Every entry in this file is a machine-learned estimate of what the listed functional would return, not a calculated or measured result. Some random noise has been added.

If ML-r2SCAN is used for the Ti_i defect at the interface of V3Ge (relaxed from COD 1538974) on SiGe(110) (remark: an idealized interface), the resulting interface segregation energy (lowest-energy interface site minus semiconductor bulk site) is about -2.0 eV.
When Nb_i-V_Si in diamond cubic Si (Fd-3m) is treated with ML-HSE06, the binding energy (positive if they attract) (between neutral defects) is 3.3 eV.
As for the LaTe/SiGe(100) heterointerface hosting selenium occupying one Si site (remark: an idealized interface), the minimum segregation energy (interface minus semiconductor interior, at the most favourable site) with ML-r2SCAN comes out at -0.9 eV.
[ML-HSE06] The binding energy E$_{b}$ (positive means attraction) for neutral pair from neutral constituents for a complex of a cobalt interstitial defect and a niobium interstitial defect (Co$_{\mathrm{i}}$–Nb$_{\mathrm{i}}$) in 2H-MoS$_{2}$ is 1.0 eV.
Result for interstitial Cu next to interstitial F in diamond-cubic Ge (Fd-3m), ML-HSE06 level, binding energy (positive if they attract) (between neutral defects): about 0.8 eV.
Here the Eb (neutral defects, positive means attraction) for a Zn_Ge-Feᵢ pair in zinc-blende SiGe (ordered alloy) is given by ML-HSE06 as 1.7 eV.
